Values estimated by a neural network for materials that may not exist

LaCu2(10-11) (P6/mmm) on top of potassium chloride (100) (Fm-3m), lattice match 2
functional: ML-r2SCAN+rVV10 with HSE06 band edges
remark: this method failed a lab check
electron barrier: 1.29 eV

(100)-oriented FeBiTeO6 surface (space group #102), from the bulk band edges
functional: ML-DFT (r2SCAN)
ionization potential: 7.14 eV

Y3ScSb4 (space group #65)
functional: ML-DFT (r2SCAN)
shear modulus: 40.5 GPa

NiSbAsO4 (space group Pmc21)
functional: ML-r2SCAN+U
bulk modulus: 57 GPa

Rb11Zn4As5Te20 (space group #1)
functional: ML-r2SCAN+rVV10
shear modulus: 6.7 GPa

silver(001) on a platinum silicide (111) substrate
functional: ML-r2SCAN+rVV10
remark: this method failed a lab check
work of separation: 2.14 J/m²

ZnH2Se2O8 (space group #36)
functional: ML-DFT (r2SCAN)
mean electron mass: 0.53 electron masses

ordered CuGaTe1.5S0.5 (space group #5)
functional: ML-DFT (r2SCAN)
electronic permittivity: 10.7